Machine-learning estimates, not calculations

ML-HSE06 gives Pd replacing a Si atom next to a Fe_i interstitial in diamond cubic Si (space group Fd-3m) (remark: shallow levels aren't counted) a ε(+1/0) referenced to the valence band edge of 0.46 eV. ML-HSE06 predicts that La on the Hf site paired with S at an O site in HfO2 (space group Pca21) has a neutral-state association energy of 1.36 eV. ML-estimated HSE06 predicts that Si replacing a Ga atom beside a B_Ga substitution in β-Ga2O3 has a reaction energy gain for B_Ga(0) + Si_Ga(+1) → B_Ga–Si_Ga(+1) of 0.07 eV. ML-predicted HSE06 predicts that substitutional Be on the Ti sublattice paired with P on the Sr site in antiferrodistortive SrTiO3 has a pair binding energy (Be_Ti(-2) + P_Sr(+3) → Be_Ti–P_Sr(+1)) of 0.64 eV. surrogate HSE06 gives the S_N substitutional defect adjacent to one Ba atom in place of a host Ga atom in wurtzite GaN (space group P63mc) a complex binding energy with E_F at mid-gap of 0.52 eV. ML-predicted HSE06 predicts that C substituting for Te next to Ga on the Cd sublattice in cubic CdTe (remark: shallow levels aren't counted) has a +1/-1 thermodynamic level (from VBM) of 0.17 eV. ML-HSE06 predicts that W in place of one C atom paired with a Mn_i interstitial in diamond (remark: shallow levels aren't counted) has an energy of the +4/+3 transition above the valence band top of 0.4 eV. ML-estimated HSE06 gives the interstitial C atom in charge state -2 in GaAs (zinc-blende) an energy barrier for diffusion (excluding formation) of 1.09 eV. surrogate HSE06 gives interstitial cobalt beside beryllium substituting for aluminum in zinc-blende AlAs a binding energy (positive if they attract) (between neutral defects) of 2.61 eV. ML-estimated HSE06 gives diffusing H interstitials in charge state -1 in rhombohedral LaAlO3 a migration barrier of 0.9 eV. ML-estimated r2SCAN predicts that interstitial Sr diffusion in SnO (space group P4/nmm) (tetragonal, charge +2) has a kinetic barrier to long-range diffusion of 0.8 eV. ML-estimated HSE06 gives interstitial C next to the Ti-on-Ge substitution in tetragonal GeO2 a binding energy (positive if they attract) (Ti_Ge(0) + C_i(+1) → Ti_Ge–C_i(+1)) of 0.27 eV. ML-estimated r2SCAN predicts that interstitially diffusing Co carrying total charge +2 in BN (space group F-43m) (zinc-blende) has a migration energy of 1.54 eV. estimated r2SCAN predicts that the interstitial Co atom in the -1 charge state in SiGe, ordered as zinc blende (the real alloy is random) has a diffusion barrier of 0.55 eV. estimated r2SCAN predicts that migration of interstitial arsenic in YF3 (space group Pnma) (orthorhombic, charge +5) has a diffusion barrier of 2.36 eV. ML-predicted HSE06 predicts that a nearest-neighbor pair of molybdenum replacing a boron atom and substitutional arsenic on the boron sublattice in zinc-blende BAs (remark: shallow levels aren't counted) has a transition level above valence band (+3/+2) of 0.21 eV.